Predictions of a model fitted to DFT for real and hypothetical materials (not calculations).

[ML-DFT (r2SCAN)] RhNiIrBi in I-4m2: elastic constant (C11) = 252 GPa